Learned estimates of DFT results for possibly hypothetical materials.

According to ML-DFT (r2SCAN), CaS2O7 (P-1) has a mean electron mass of 0.69 electron masses.

According to ML-r²SCAN+rVV10, amorphous Sb32Se31Si28Ge9 (remark: a learned potential made the glass) has a density of 4.56 g/cm³.

At the ML-r²SCAN0 level, Sr3Cu2F12 (Ia-3d) (remark: without LO-TO splitting) shows a top optical phonon of 588 cm⁻¹.

At the ML-DFT (r2SCAN) level, a-HfO2 covered by Ru3Cu (remark: a learned potential made the glass; this method failed a lab check) shows an effective work function of 4.28 eV.